Predictions of a model fitted to DFT (not first-principles results).

ML-DFT-r2SCAN run on orthorhombic MgK2S2 (Cmc2_1, orthorhombic) finished: electronic permittivity = 3.37
ML-r2SCAN and r2SCAN+rVV10 run on orthorhombic lithium titanyl arsenate (Pnma, orthorhombic) finished: electronic permittivity = 3.68
ML-DFT-r2SCAN run on Ba3Zr2O7 (I4/mmm) finished: electronic permittivity by r2SCAN = 4.23
ML-r2SCANh run on CsHI2 (P21/m) finished: electronic permittivity = 2.95
ML-DFT-HSE06 run on langasite-type NbAl3Ca3Si2O14 finished: electronic permittivity = 3.03
ML-r2SCAN and r2SCAN+rVV10 run on orthorhombic PtCs2Se2 (Immm, orthorhombic) finished: electronic permittivity = 5.64
ML-DFT-r2SCAN run on rhombohedral lithium vanadium disulfide (R3m, rhombohedral) finished: electronic permittivity by r2SCAN = 10.9
ML-PBEsol+U run on MgNi3O4 (Ama2) finished: electronic permittivity = 6.11
ML-DFT-HSE06 run on NH4AlGeO4 (Pna21) finished: electronic permittivity = 2.49
ML-r2SCANh run on monoclinic Ti3Ca2O8 (C2/m, monoclinic) finished: electronic permittivity = 4.23
ML-DFT-r2SCAN run on BaMg2O3 (P-3m1) finished: electronic permittivity by r2SCAN = 3.85
ML-PBEsol+U run on orthorhombic Mn3NaO6 (Cmcm, orthorhombic) finished: electronic permittivity = 5.49